Surrogate-model predictions

[ML-estimated r2SCAN+rVV10] tetragonal Pt2Si(100)/hexagonal Be(0001): ideal work of separation = 3.3 J/m2
[ML-estimated r2SCAN+rVV10] Pnma PdGe(111) on R-3m Y2C(0001): ideal work of separation = 3 J/m2